Estimates, from a fitted model

For each compound: ML-estimated band gap energy [electron volts]; ML-estimated volume per atom [Å³]
Lu0.8P0.2Fe2O4 = 1.25, 11.9
CsLiZnTe2 [I4/mmm] = 2.60, 31
Cs4Fe2SeI14 = 1.30, 42
Cd0.9Be0.1S = 2.63, 24
CsB5SrO9 = 4.64, 13.0
Ba2Mn0.25Eu0.75Ag1.86Se2O2 = 1.38, 22
Cu0.01Bi1.6La0.4Te3 = 0.21, 34
LiGaP14 = 1.66, 21
BaAg2Ge0.21Sn0.79Se4 = 1.42, 28
Sm0.8Nd0.2O6 = 2.14, 15.2
Ga2SnSiS6 = 2.45, 23
K0.1Rb1.9Te [Fm-3m] = 2.74, 50
Li2Ga1.92Sc0.08GeS6 = 3.55, 21
Cu3NbS3.33Se0.67 = 2.44, 21
Ho2EuBrO4 = 2.81, 16.4
Fe(NSiS)2 = 2.45, 15.1